# A fitted model's guesses (not simulated directly)

Ta with Zr in solid solution (600 K) / ML-r²SCAN / Gibbs energy of GB segregation: -0.53 eV